Within ML-r2SCAN+rVV10, the NiSi<sub>2</sub>(111)/MnBi(10-11) interface, fit 3 is found to have a minimum interfacial distance of 2.4 angstrom.
the ZrRu(110)/SrBi<sub>2</sub>Ta<sub>2</sub>O<sub>9</sub>(110) interface was studied in ML-r2SCAN+rVV10, where its minimum interfacial distance equals 2.0 angstrom.
the ZnCO<sub>3</sub>(10-14)/Ge<sub>2</sub>As<sub>2</sub>Te<sub>5</sub>(0001) interface was studied in ML-r2SCAN+rVV10, where its minimum interfacial distance equals 3.1 angstrom.
Within ML-r2SCAN+rVV10, the Fe<sub>3</sub>Al(100)/TmTl(111) interface is found to have a minimum interfacial distance of 2.7 angstrom.
the hexagonal La(0001)/HfSe<sub>2</sub>(0001) interface was studied in ML-r2SCAN+rVV10, where its minimum interfacial distance equals 3.0 angstrom.
Within ML-r2SCAN+rVV10, the LaCd(110)/YOF(0001) interface is found to have a minimum interfacial distance of 2.5 angstrom.
P63/mcm Nb5N6(10-10) on P21/c Ba3P14(010) was studied in ML-r2SCAN+rVV10, where its minimum interfacial distance equals 2.3 angstrom.
Within ML-r2SCAN+rVV10, the Ti<sub>2</sub>O<sub>3</sub>(0001)/α-W(100) interface is found to have a minimum interfacial distance of 2.2 angstrom.
the Pt(110)/ScNiSb(110) interface was studied in ML-r2SCAN+rVV10, where its minimum interfacial distance equals 2.5 angstrom.
the TaN(11-20) [P-6m2]/MoSe<sub>2</sub>(0001) interface was studied in ML-r2SCAN+rVV10, where its minimum interfacial distance equals 2.7 angstrom.
Within ML-r2SCAN+rVV10, the Ti<sub>3</sub>Al(10-10)/PbSe(100) interface is found to have a minimum interfacial distance of 2.5 angstrom.
Within ML-r2SCAN+rVV10, the Nb<sub>2</sub>AlC(0001)/LuMg(110) interface, fit 2 is found to have a minimum interfacial distance of 2.9 angstrom.
Within ML-r2SCAN+rVV10, the NbFeSb(110)/AgInTe<sub>2</sub>(110) interface, fit 2 is found to have a minimum interfacial distance of 2.6 angstrom.
Within ML-r2SCAN+rVV10, the PbSe(110)/CaMg<sub>2</sub>As<sub>2</sub>(0001) interface is found to have a minimum interfacial distance of 2.6 angstrom.
Within ML-r2SCAN+rVV10, the Sb<sub>2</sub>AsS<sub>2</sub>(20-1)/hexagonal BN(0001) interface is found to have a minimum interfacial distance of 3.4 angstrom.
Within ML-r2SCAN+rVV10, the ZrGe(110)/Cu(110) interface, fit 3 is found to have a minimum interfacial distance of 2.3 angstrom.